- Cr7N in Pmma: ML-DFT (r2SCAN) largest atomic magnetic moment 2.71 μ_B
- Fr4Ta3Cl3F12 in Fm-3m: ML-r2SCAN+rVV10 estimated minimum direct energy gap 1.10 eV